Surrogate-model predictions for materials that may not exist:

When Ti3CoSn3Sb2 (space group Cmcm) is calculated with ML-r2SCAN meta-GGA, the root-mean-square Fermi velocity is 3.1 ×10⁵ m/s.
We ran ML-r2SCAN+rVV10 on Ta2In7Sb2Se7S (space group I-4m2) and found that its root-mean-square Fermi velocity is 3.3 ×10⁵ m/s.
We ran ML-r2SCAN meta-GGA on CrNi<sub>6</sub>Ir<sub>2</sub> (space group No. 12) and found that its root-mean-square Fermi velocity is 2.7 ×10⁵ m/s.
We ran ML-r2SCAN meta-GGA on Al<sub>6</sub>NiPt<sub>3</sub> (space group No. 111) and found that its root-mean-square Fermi velocity is 6.8 ×10⁵ m/s.